Properties predicted by machine learning for possibly hypothetical materials (not first-principles results).

With ML-r²SCAN, we obtain for AlRe<sub>2</sub>O (R-3m, no. 166) (remark: without LO-TO splitting) a highest zone-center phonon frequency of 568 cm⁻¹.
Calculations on ScFe4B4HO14 (P63/mmc) with ML-r2SCAN+U (remark: without LO-TO splitting) yield a highest zone-center phonon frequency of 2378 cm⁻¹.